Within ML-DFT-r2SCAN, Zr3PtAl3 (C2/m) is found to have an absorption of a small sphere in water (700 to 1350 nm) of 5.86 μm²/μm³. ScTiRu (No. 189) was studied in ML-DFT-r2SCAN, where its absorption of a small sphere in water (700 to 1350 nm) equals 4.36 μm²/μm³.